Provenance: each value below was estimated by a machine-learned model emulating the named method, and none was calculated or measured. Some random noise has been added.

For Pd(111) bonded to orthorhombic perovskite-type SrSnO3(001) with a sheet density of 1.3e15 sulfur atoms per cm² in between (remark: this method failed a lab check: a work of adhesion's change between two substrates), estimated r2SCAN+rVV10 gives the relaxed work of separation as 0.42 J/m2.
[estimated r²SCAN] The impurity-modified work of separation for the Ag(001)/Ta-terminated 211 MAX-type Ta2AlC(0001) stack with 3.1e14 atoms/cm² of aluminum between the layers (remark: not checked against measurements) is 2.7 J/m2.
For the best-site segregation energy for a substitutional magnesium atom sitting between the Hf3Si2 (U3Si2 type) film and the Si(001) surface (remark: an idealized interface), the estimated r²SCAN value is about -2.7 eV.
Note that the estimated r2SCAN+rVV10 relaxed separation work (lower of the values for leaving the impurity on the film or on the substrate) for Pd(001) on BaO-terminated cubic perovskite-type BaTiO3(001) with hydrogen at 0.20 monolayer coverage where the two meet (remark: this method failed a lab check: a work of adhesion's change between two substrates) is about 1.27 J/m2.
The estimated r²SCAN value of the work of separation after relaxation for the Sb(0001)/K2NiF4-type Sr2TiO4(001) stack with fluorine at an areal density of 5.8 nm^-2 between the layers (remark: not checked against measurements) is about 0.7 J/m2.
The estimated r2SCAN+rVV10 data give the relaxed work of separation (cost per unit area of detaching the film, with the impurity on the more favourable face) for the In(101)/rock salt-type HfC(001) stack with sulfur at 5.1 atoms per nm² between the layers (remark: this method has passed no lab check, and failed one on pairs that react) as about 0.7 J/m2.
For the Ba(110)/N-terminated antiperovskite-type Ti3AlN(001) stack with carbon at a dose of 9.6e14 cm^-2 between the layers (remark: this method has passed no lab check, and failed one on pairs that react), the interfacial work of separation (both surfaces relaxed, impurity retained by the one that binds it more strongly) at the estimated r2SCAN+rVV10 level of theory is about 2.3 J/m2.
The estimated HSE number for the neutral-pair binding energy of a pair of adjacent defects in single-layer MoSe2 comprising one germanium atom in place of a host Mo atom and fluorine occupying one Se site is 2.2 eV.
Note on the complex formed by a vacant zinc site and a phosphorus-for-zinc substitution in zinc-blende ZnSe (F-43m): binding energy (positive if they attract) (between neutral defects) with estimated HSE is 3.2 eV.
